compound & space group & system & functional & remark & result \\
\hline
crystalline HfPbN2 on amorphous HfO2 with 7 O/nm² between them & - & - & ML-DFT-r2SCAN & a learned potential made the glass & unrelaxed work of adhesion 3.5 J m-2 \\
cubic Ir(111) contact on cubic CdS(110) & - & - & ML-r2SCAN+rVV10 with HSE06 band edges & this method failed a lab check & n-type Schottky barrier 0.0 eV \\
bcc Co & - & isolated In solute atom & ML-DFT-r2SCAN & - & heat of solution ΔH$_{sol}$ from the pure element 1.0 eV \\
B1 NaI(110)/cubic Ge(100) interface & - & - & ML-r2SCAN+rVV10 & this method failed a lab check & ideal work of separation (W$_{sep}$) 0.5 J m-2 \\
CrFe$_2$N$_9$ & P2/c & - & ML-DFT-r2SCAN & - & E$_{form}$ 0.2 eV/atom \\
ZnAlCOF$_6$ (001) surface & C2/m & - & ML-DFT-r2SCAN & - & ionisation energy 8.4 eV \\
MgFe$_4$V$_2$O$_{12}$ & Cm & - & ML-r2SCAN+U & - & K$_0$ 130 GPa \\
a-Sb$_{0.26}$Te$_{0.74}$ & - & - & ML-r2SCAN+D3 & a learned potential made the glass & estimated band gap E$_g$ excluding band-tail states 0.9 eV \\
V6Mo3Ir & P21/m & - & ML-DFT-r2SCAN & - & plasma energy 4.5 eV \\
MoNi (11-21) surface & P3m1 & - & ML-DFT-r2SCAN & - & surface energy per unit area 2.7 J m-2 \\
Ge/Si$_{0.78125}$Ge$_{0.21875}$ heterojunction (substrate: GaAs(001)) & - & - & ML-HSE06 + spin-orbit coupling & this method failed a lab check & VBM of Ge relative to Si$_{0.78125}$Ge$_{0.21875}$ 0.5 eV \\
Mn$_2$CoAl & Imm2 & neutral Va$_{Co}$, Co-rich & ML-DFT-r2SCAN & - & ΔE$_f$ 1.7 eV \\
SmNiAs & P-6m2 & (11-22) surface & an ML model of the study of adsorption in HSE06 (starting from r2SCAN's structures) & - & ΔE$_{ads}$(CO) at the HSE06 level -2.2 eV \\
YMg$_3$Rh (010) surface & P2$_1$/m & - & ML-DFT-r2SCAN & - & surface energy per unit area 0.9 J m-2 \\
Rh$_4$AlSi$_3$ (10-11) surface & R3 & - & ML-DFT-r2SCAN & - & surface energy per unit area 1.6 J m-2 \\
L-Mg$_2$NF(001)/cubic Si(111) interface & - & - & ML-r2SCAN+rVV10 & this method failed a lab check & ideal work of separation (W$_{sep}$) 1.5 J m-2 \\
Mg$_2$SnGeN$_4$ (010) surface & Pmn2$_1$ & - & an ML model of the study of adsorption in HSE06 (starting from r2SCAN's structures) & - & ΔE$_{ads}$(OH) at the HSE06 level 0.6 eV \\
LaSe2F & P-1 & (20-1) surface, from the bulk band edges & ML-DFT-r2SCAN & - & ionisation energy 5.3 eV \\
C$_{22}$H$_{18}$CoN$_2$O$_{10}$ & P-1 & - & ML-PBE0 & - & high-frequency dielectric constant 2.9 \\
In0.3125Ga0.6875As0.3125Sb0.6875/In0.375Al0.625P0.125Sb0.875 on GaSb(001) & - & - & ML-HSE06 + spin-orbit coupling & this method failed a lab check & CBM of In$_{0.375}$Al$_{0.625}$P$_{0.125}$Sb$_{0.875}$ relative to In$_{0.3125}$Ga$_{0.6875}$As$_{0.3125}$Sb$_{0.6875}$ 0.9 eV \\
Al4Cr9W3S10 & Pmmm & - & ML-r2SCAN+rVV10 & - & K$_0$ 64 GPa \\
amorphous Ni58P33S9 oxide & - & - & ML-r2SCAN+rVV10 & a learned potential made the glass & ΔE$_f$ -2.1 eV/atom \\
amorphous 72HfO2·14.3La2O3·8TiO2·5.7CaO & - & - & ML-r2SCAN+rVV10 & a learned potential made the glass & dens. 7.9 g/cm3 \\
Zr$_3$SiC$_2$ (10-10) surface & P6$_3$/mmc & - & ML-RPBE & - & DFT-RPBE adsorption energy E$_{ads}$ of O -1.8 eV \\